Predictions of a model fitted to DFT for known or invented materials (not first-principles results):

Calculations on TiSi2(001) (C49 structure) covered by Pd(111) with ML-r2SCAN+rVV10 (remark: this method failed a lab check) yield an interfacial work of separation of 4.55 J m⁻².

Calculations on YVO4(100) (zircon structure) covered by Mg(0001) with ML-r2SCAN+rVV10 (remark: this method failed a lab check) yield an interfacial work of separation of 0.86 J m⁻².

Calculations on CaMoO4(112) (scheelite structure) covered by Cu3Au(111) with ML-r2SCAN+rVV10 (remark: this method failed a lab check) yield an interfacial work of separation of 0.64 J m⁻².

With ML-r2SCAN+rVV10, we obtain for SrMoO4(001) (scheelite structure) covered by TiN(001) (remark: this method failed a lab check) an interfacial work of separation of 0.86 J m⁻².

With ML-r2SCAN+rVV10, we obtain for NaCl(001) (rock salt structure) covered by Ba(110) (remark: this method failed a lab check) an interfacial work of separation of 0.24 J m⁻².

With ML-r2SCAN+rVV10, we obtain for PbF2(110) (fluorite structure) covered by TiAl(101) (remark: this method failed a lab check) an interfacial work of separation of 1.49 J m⁻².

Calculations on BaSO4(001) (baryte structure) covered by Ir(111) with ML-r2SCAN+rVV10 (remark: this method failed a lab check) yield an interfacial work of separation of 0.57 J m⁻².

With ML-r2SCAN+rVV10, we obtain for B-terminated VB2(0001) (aluminium diboride structure) covered by CuZn(110) (remark: this method failed a lab check) an interfacial work of separation of 3.12 J m⁻².

Calculations on MgF2(101) (rutile structure) covered by W(110) with ML-r2SCAN+rVV10 (remark: this method failed a lab check) yield an interfacial work of separation of 0.76 J m⁻².

Calculations on VN(110) (rock salt structure) covered by CuAu(101) with ML-r2SCAN+rVV10 (remark: this method failed a lab check) yield an interfacial work of separation of 2.44 J m⁻².

With ML-r2SCAN+rVV10, we obtain for HfO2(210) (polar orthorhombic hafnia structure) covered by CuAu(101) (remark: this method failed a lab check) an interfacial work of separation of 1.07 J m⁻².

With ML-r2SCAN+rVV10, we obtain for BeO(10−10) (wurtzite structure) covered by Ni(001) (remark: this method failed a lab check) an interfacial work of separation of 1.08 J m⁻².

Calculations on ZrO2(111) (baddeleyite structure) covered by Bi(0001) with ML-r2SCAN+rVV10 (remark: this method failed a lab check) yield an interfacial work of separation of 0.35 J m⁻².

With ML-r2SCAN+rVV10, we obtain for NbC(001) (rock salt structure) covered by Pd(111) (remark: this method failed a lab check) an interfacial work of separation of 3.15 J m⁻².

Calculations on Sr-terminated SrHfO3(101) (orthorhombic perovskite structure) covered by Tl(0001) with ML-r2SCAN+rVV10 (remark: this method failed a lab check) yield an interfacial work of separation of 0.60 J m⁻².

Calculations on YTaO4(010) (M′-fergusonite structure) covered by Au(111) with ML-r2SCAN+rVV10 (remark: this method failed a lab check) yield an interfacial work of separation of 0.51 J m⁻².

With ML-r2SCAN+rVV10, we obtain for ZrO2(110) (polar orthorhombic hafnia structure) covered by Sc(0001) (remark: this method failed a lab check) an interfacial work of separation of 2.51 J m⁻².

With ML-r2SCAN+rVV10, we obtain for Cu3Au(111) on Mg-ended MgB2(0001) (aluminium diboride structure) (remark: this method failed a lab check) an interfacial work of separation of 2.82 J m⁻².

With ML-r2SCAN+rVV10, we obtain for Al-terminated Ta2AlC(0001) (211 MAX structure) covered by Pb(111) (remark: this method failed a lab check) an interfacial work of separation of 1.56 J m⁻².

With ML-r2SCAN+rVV10, we obtain for OsO2(101) (rutile structure) covered by Bi(0001) (remark: this method failed a lab check) an interfacial work of separation of 0.78 J m⁻².

With ML-r2SCAN+rVV10, we obtain for InTaO4(−111) (wolframite structure) covered by V(110) (remark: this method failed a lab check) an interfacial work of separation of 3.07 J m⁻².

Calculations on MoO2(−101) (tugarinovite structure) covered by In(101) with ML-r2SCAN+rVV10 (remark: this method failed a lab check) yield an interfacial work of separation of 0.67 J m⁻².

With ML-r2SCAN+rVV10, we obtain for CoAl(110) on Sc2Si2O7(110) (thortveitite structure) (remark: this method failed a lab check) an interfacial work of separation of 0.91 J m⁻².

With ML-r2SCAN+rVV10, we obtain for Ga2O3(01−12) (corundum structure) covered by Sr(111) (remark: this method failed a lab check) an interfacial work of separation of 2.12 J m⁻².